Machine-learning estimates, not calculations

Q: What does ML-predicted r2SCAN give for Lu(Si) diffusing via V(Si) [+3] in SiC in P63mc (4H)?
A: The hopping barrier for long-range diffusion is 4.7 eV.